Estimated by a model fitted to DFT

compound & system & functional & result \\
\hline
α-quartz SiO2 & complex of substitutional Ba on the Si sublattice and Nb replacing a Si atom & estimated HSE06 & binding energy (positive if they attract) (between neutral defects) 3.88 eV \\
Si-I & V_Si-Ni_i complex & ML-HSE06 & E_B (neutral) 1.33 eV \\
theta-Al2O3 & Si occupying one Al site directly beside the Se-on-O substitution & ML-HSE06 & pair binding energy at total charge +3 -1.14 eV \\
h-BN & complex of Ga replacing a B atom and Na substituting for B & estimated HSE06 & neutral complex dissociation energy 1.02 eV \\